Machine-learning estimates for known or invented materials.

1. Br4 Te1 Tl2 [I4/mmm, #139]: ML-HSEsol high-frequency dielectric constant 5.0
2. NaGd(ZrO3)2 [Pmc21]: ML-DFT-HSE06 high-frequency dielectric constant 4.1
3. Ca3 O11 Sc2 Sn2 Sr1 [Cmc21, #36]: ML-DFT-r2SCAN high-frequency dielectric constant 3.9
4. Li1 Mo2 O7 Rb1 [P-1, #2]: ML-DFT-r2SCAN electronic part of the relative permittivity at the r²SCAN level 3.0
5. Lu1 Na1 O2 [R-3m, #166]: ML-DFT-r2SCAN high-frequency dielectric constant 3.4
6. Al1 Li3 O3 [C2221, #20]: ML-DFT-r2SCAN high-frequency dielectric constant 2.7
7. H12 K4 Mg1 N8 Sr3 [C2/c, #15]: ML-DFT-r2SCAN high-frequency dielectric constant 3.1
8. Li5BS4 [Pmmn]: ML-DFT-r2SCAN electronic part of the relative permittivity at the r²SCAN level 3.8